Learned estimates of DFT results for real and hypothetical materials (not first-principles results)

When Y$_4$PtZn$_3$ (P4/mmm) is calculated with ML-r2SCAN, the modulus of rigidity (G) is 37.9 GPa.

We ran ML-r2SCAN+rVV10 on C24H38Br2NiO2P2 (P-1) and found that its modulus of rigidity (G) is 4.9 GPa.